Values estimated by a neural network for possibly hypothetical materials.

We ran an ML model of a dielectric-dependent hybrid + SOC on SrZr0.25Hf0.75O3/AgNbO3 on SrHf0.25Ti0.75O3(001) (remark: this method failed a lab check) and found that its hole barrier from the first layer into the second is -1.3 eV.